Cr3 Mo2 O10 (space group P1, #1) by ML-r2SCAN+U and HSE06 → electronic contribution to the dielectric constant 6.2